Machine-learning estimates, not calculations

We ran estimated r2SCAN meta-GGA on V$_\text{C}$-mediated Zr$_\text{C}$ diffusion in diamond-cubic C (charge state +1) and found that its migration barrier is 9.46 eV.
When a C–Li defect pair (C$_\text{Si}$–Li$_\text{i}$) in 4H-CSi is calculated with ML-estimated HSE06 hybrid DFT, the binding energy of the complex (positive if bound) for E$_F$ at the VBM is 0.56 eV.
We ran surrogate HSE06 hybrid DFT on an Y–Y defect pair (Y$_\text{Ga}$–Y$_\text{Ga}$) in wurtzite GaN and found that its binding energy of the complex (positive if bound) for (Y$_\text{Ga}$-Y$_\text{Ga}$)$^{0}$ from Y$_\text{Ga}^{0}$ + Y$_\text{Ga}^{0}$ is -0.11 eV.
When Be on Zr's site next to Li on Zr's site in monoclinic ZrO2 in P21/c is calculated with ML-predicted HSE06 hybrid DFT, the binding energy of the complex (positive if bound) for (Be$_\text{Zr}$-Li$_\text{Zr}$)$^{5-}$ from Be$_\text{Zr}^{2-}$ + Li$_\text{Zr}^{3-}$ is -0.67 eV.
We ran ML-HSE06 hybrid DFT on interstitial N next to interstitial Ni in wurtzite ZnO in P63mc and found that its binding energy of the complex (positive if bound) for neutral defects is 1.74 eV.
When a vacancy–Ni defect pair (V$_\text{O}$–Ni$_\text{i}$) in orthorhombic HfO$_2$ in Pca2$_1$, orthorhombic is calculated with estimated HSE06 hybrid DFT, the binding energy of the complex (positive if bound) for E$_F$ at the CBM is 1.09 eV.
When a Si–W defect pair (Si$_\text{Sb}$–W$_\text{Ga}$) in zinc-blende GaSb in F$\bar{4}$3m, cubic is calculated with ML-HSE06 hybrid DFT, the binding energy of the complex (positive if bound) for (Si$_\text{Sb}$-W$_\text{Ga}$)$^{0}$ from Si$_\text{Sb}^{-}$ + W$_\text{Ga}^{+}$ is 0.35 eV.
When a F–Mo defect pair (F$_\text{O}$–Mo$_\text{Ti}$) in rutile O$_2$Ti is calculated with ML-HSE06 hybrid DFT, the binding energy of the complex (positive if bound) for (F$_\text{O}$-Mo$_\text{Ti}$)$^{3+}$ from F$_\text{O}^{+}$ + Mo$_\text{Ti}^{2+}$ is -0.13 eV.